Rough figures, taken from calculations and perturbed at random.

With exchange and correlation described by approximate LDA (VASP, on a learned potential's structure), the segregation energy per defect for a (20-21) grain boundary in Ru with O in hole 1 and O in hole 3 is about -1.34 eV.
With the approximate HSE06 hybrid DFT functional, the binding energy (positive if they attract) (between neutral defects) for substitutional Hf on the Si site neighboring substitutional Mg on the Si site in α-quartz SiO₂ (remark: the host may rearrange around Hf_Si–Mg_Si(0); the host may rearrange around Mg_Si(0)) works out to about 1.55 eV.
We report the approximate r2SCAN+rVV10 with HSE06 band edges hole barrier for tetragonal HfSiS (001) on top of rhombohedral CdCN₂ (01-12) (remark: this method failed a lab check: a barrier's change between two metals on one substrate) as 1.33 eV.
With approximate r2SCAN meta-GGA, the migration barrier (within the (0 0 1) plane) for V_O-mediated F_O diffusion in hexagonal La₂O₃ (singly positive) (remark: At the highest saddle the closed shell isn't the lowest electronic state; In r2SCAN a state with 2 unpaired electrons is lower at the lowest form or the saddle, and no path was calculated in it) is about 1.81 eV.
If you need the transition level above valence band (-1/-2) for substitutional Li on the Al site in wurtzite AlN, approximate HSE06 hybrid DFT gives about 1.99 eV.
The short answer is that the approximate HSE06 hybrid DFT metastable transition level above valence band (+2/+1) for substitutional Si on the Al site neighboring substitutional Si on the Al site in alpha-Al₂O₃ is about 7.6 eV.
Result for Au with Tc in solid solution (500 K), approximate r2SCAN meta-GGA level, segregation energy at the deepest site: about 0.2 eV.
The entry for a vertical W₀.₂₅Mo₀.₇₅Te₂/PtTeS heterostructure of monolayers (remark: unreliable, as it has next to no gap) records the approximate r2SCAN+rVV10 with HSE06 band edges electron barrier from the lower sheet into the upper as 0.8 eV.
The short answer is that the approximate r2SCAN meta-GGA lowest energy found relative to the nearest pair (charge -2, 5.92 Å apart) for Be on Ga's site next to Be on Ga's site in CuAu-I ordered InGaAs2 (P-4m2, an ordered alloy) (remark: Be_Ga–Be_Ga(-2) can rearrange into a lower defect) is about 0.05 eV.
For the transition level above valence band (+3/+2) of Ca on Al's site next to interstitial Cu in α-Al2O3 (R-3c) (remark: Ca_Al–Cu_i(+3) may not be converged), approximate HSE06 hybrid DFT yields 0.21 eV.
Approximate HSE06 hybrid DFT predicts the conduction band offset (GaAs less Ge) for the GaAs/Ge(001) interface to be -0.27 eV.
For a system consisting of Mg in place of Ge or Si at the interface of Si0.5Ge0.5 on Si(110) (1.19×10¹⁴ per cm²) (remark: another sort of site lies lower; the alloy is an ordered stand-in), the approximate r2SCAN meta-GGA energy relative to the main interface site (in place of Si, in the second atomic layer of Si0.5Ge0.5) is about 0.00 eV.
The segregation energy (from the interior of In0.5Al0.5As) obtained with approximate r2SCAN meta-GGA for a substitutional S impurity (As or P site) at the In₀.₅Al₀.₅As/InP(001) interface (0.72×10¹⁴ cm⁻²) is -0.1 eV.
With approximate HSE06 + SOC, the segregation energy from the bulk for Ga substituting for Si in plane 2 (site 2, 4 Si neighbors) at the a-Ti₀.₃₃Si₀.₆₇/Si interface, sample 4 is -0.73 eV.
For Sb for Si in plane 4 (site 1, with 4 Si as neighbours) at a contact of amorphous Ni0.50Si0.50 on Si, sample 1, the approximate r2SCAN (VASP, relaxed, k points: 4, spin orbit: False) shift of the electron barrier is -0.7 eV.
